None of the values below was calculated or measured; each is a machine-learned estimate of what the named method would yield. Some random noise has been added.

The ML-predicted HSE06 value of the pairwise binding energy for a complex of the H-on-As substitution and Sc on the Ga sublattice at nearest-neighbour separation in GaAs (F-43m) (remark: all defects neutral) is 0.9 eV.
Based on ML-predicted HSE06, the defect-pair binding energy for a pair of adjacent defects in bixbyite In2O3 comprising Y occupying one In site and a vacancy on the In sublattice (remark: all defects neutral) is estimated at 0.2 eV.
The entry for bulk 2H-WS2 with B at an interstitial site sitting right next to As on the S sublattice (remark: all defects neutral) records the ML-predicted HSE06 pair binding energy as 2.0 eV.
The value we adopt for the ML-predicted HSE06 binding energy (cost of moving the two defects far apart, all species neutral) of Bi at a site normally held by Sb adjacent to substitutional N on the Sb site in GaSb is 0.3 eV.
In the ML-predicted HSE06 description of the product of an extra Ag atom between lattice sites falling into an empty O lattice site in α-quartz SiO2, the neutral-pair binding energy (positive when the pair is more stable than its separate neutral parts) is 2.7 eV.
The predicted neutral complex binding energy for H at a site normally held by C and Co at an interstitial site on neighbouring sites in 3C-SiC, using ML-predicted HSE06, is about 4.5 eV.
If you need the neutral-state binding energy for an interstitial Co atom paired with the La-on-In substitution at nearest-neighbour distance in zinc-blende InP, ML-predicted HSE06 gives 0.6 eV.
The short answer is that the ML-predicted HSE06 pairing energy (isolated neutral defects minus neutral pair, positive if bound) for a defect pair in monoclinic HfO2 with a single Mn interstitial next to a single P atom replacing O is 3.5 eV.
The predicted pair dissociation energy (energy needed to split the neutral pair into isolated neutral defects) for the Se-on-O substitution with F occupying one O site as its nearest neighbour in SnO2 (P42/mnm), using ML-predicted HSE06, is 0.2 eV.
We consider bulk hexagonal BN containing the Be_B substitutional defect and the Ru_i defect as nearest neighbours, for which the ML-predicted HSE06 neutral-pair binding energy is 4.6 eV.
ML-predicted HSE06 pairwise binding energy for substitutional Au on the In site adjacent to an extra Cl atom between lattice sites in InP (remark: all defects neutral): 1.1 eV.
